Surrogate-model predictions

ML-HSE06 run on HfZrO4 in Pc, Se on O's site next to Zn on Hf's site, an ordered alloy finished: E_b (isolated defects minus complex) for E_F at the CBM = 0.79 eV
ML-estimated HSE06 run on 4H-SiC in P63mc, calcium on the silicon site paired with chlorine on the carbon site (Ca_Si–Cl_C) finished: E_b (isolated defects minus complex) for E_F at the CBM = 1.4 eV
ML-estimated HSE06 run on rutile SnO2 in P42/mnm, hafnium on the tin site paired with nitrogen on the oxygen site (Hf_Sn–N_O) finished: E_b (isolated defects minus complex) for neutral defects = -0.2 eV
ML-estimated HSE06 run on garnet Al5Y3O12 in Ia-3d, germanium hopping between interstitial positions, 2- charge state finished: migration barrier = 1.1 eV